| formula | space group | method | result |
|---|---|---|---|
| tetragonal rubidium titanium silver oxide (Rb3TiAgO7) | I4mm | ML-GW (G0W0 from HSE06) | estimated bandgap energy 3.53 eV |
| beta-niobium monohydride | - | ML-r2SCAN | Drude plasma energy ħΩ_p 5.58 eV |